Estimated by a model fitted to DFT

ML-estimated r2SCAN+rVV10 run on AgAlTe2(101) [I-42d] covered by LaMg(110) [Pm-3m] (remark: this method failed a lab check: work of separation) finished: W_sep = 1.4 J m⁻²
ML-estimated r2SCAN+rVV10 run on Co(0001) on Ta2C(01−12) (anti-CdI2 type) (remark: this method has passed no lab check, and failed one on pairs that react) finished: W_sep = 4 J m⁻²
ML-estimated r2SCAN+rVV10 run on Ni(111) [Fm-3m] covered by Pt6Si5(001) [P21/m] finished: W_sep = 4.2 J m⁻²
ML-estimated r2SCAN+rVV10 run on PbTiO3(110) [Pm-3m] covered by WN(10-10) [P-6m2] (remark: this method failed a lab check: work of separation) finished: W_sep = 0.9 J m⁻²
ML-estimated r2SCAN+rVV10 run on SrBi2Ta2O9(100) [Cmc21] covered by ScB2(11-20) [P6/mmm] (remark: this method failed a lab check: work of separation) finished: W_sep = 3.5 J m⁻²
ML-estimated r2SCAN+rVV10 run on ScAlN2(110) [Pmc21] [wurtzite (10-10)] covered by LaGa2(10-11) [P6/mmm] (remark: this method failed a lab check: work of separation) finished: W_sep = 1.5 J m⁻²
ML-estimated r2SCAN+rVV10 run on SrMg2As2(10-11) [P-3m1] covered by SrSiO3(11-1) [C2/c] finished: W_sep = 0.6 J m⁻²
ML-estimated r2SCAN+rVV10 run on HfO2(010) [Pbca] covered by VN(100) [Fm-3m] (remark: this method failed a lab check: work of separation) finished: W_sep = 1.4 J m⁻²
ML-estimated r2SCAN+rVV10 run on InN(10-10) [P63mc] covered by TiSb2(101) [I4/mcm] (remark: this method failed a lab check: work of separation) finished: W_sep = 1.8 J m⁻²
ML-estimated r2SCAN+rVV10 run on Th(111) [Fm-3m] covered by Fe3O4(111) [Fd-3m] finished: W_sep = 2.7 J m⁻²
ML-estimated r2SCAN+rVV10 run on MgPd(110) [Pm-3m] covered by NbTe4(110) [P4/mcc] finished: W_sep = 1.1 J m⁻²
ML-estimated r2SCAN+rVV10 run on VN(100) [Fm-3m] covered by TaAs(103) [I41md] finished: W_sep = 1.4 J m⁻²
ML-estimated r2SCAN+rVV10 run on LiI(110) [Fm-3m] covered by GeTe(110) [Fm-3m] finished: W_sep = 0.5 J m⁻²
ML-estimated r2SCAN+rVV10 run on HfO2(100) [Pca21] covered by Ag(100) [Fm-3m] (remark: this method failed a lab check: work of separation) finished: W_sep = 0.7 J m⁻²
ML-estimated r2SCAN+rVV10 run on MgPd(110) [Pm-3m] covered by Mo3B2(110) [P4/mbm] finished: W_sep = 3.9 J m⁻²
ML-estimated r2SCAN+rVV10 run on LaRh2(100) [Fd-3m] covered by Ni3Sn4(001) [C2/m] finished: W_sep = 2.7 J m⁻²
ML-estimated r2SCAN+rVV10 run on BaZnOS(110) [Cmcm] covered by Pt2Ge(10-10) [P-62m] (remark: this method failed a lab check: work of separation) finished: W_sep = 1.4 J m⁻²
ML-estimated r2SCAN+rVV10 run on BiOF(001) [P4/nmm] covered by Li3NbO4(100) [I-43m] finished: W_sep = 0.6 J m⁻²
ML-estimated r2SCAN+rVV10 run on CuI(110) [F-43m] covered by Mg3NF3(100) [Pm-3m] finished: W_sep = 0.7 J m⁻²
ML-estimated r2SCAN+rVV10 run on Be(0001) on ThO2(110) (fluorite structure) (remark: this method failed a lab check: a work of adhesion's change between two substrates) finished: W_sep = 1 J m⁻²
ML-estimated r2SCAN+rVV10 run on Ba3P14(010) [P21/c] covered by Ca4Bi2O(001) [I4/mmm] finished: W_sep = 0.4 J m⁻²
ML-estimated r2SCAN+rVV10 run on Pnma BiCuS2(001) on P-3m1 La2O2S(01-11) finished: W_sep = 0.6 J m⁻²
ML-estimated r2SCAN+rVV10 run on Ba2ZnN2(001) [I4/mmm] covered by Cu3Sn(001) [Pmmn] (remark: this method failed a lab check: work of separation) finished: W_sep = 1.3 J m⁻²
ML-estimated r2SCAN+rVV10 run on BaMg2As2(0001) [P-3m1] covered by W(111) [Im-3m] (remark: this method failed a lab check: work of separation) finished: W_sep = 2.8 J m⁻²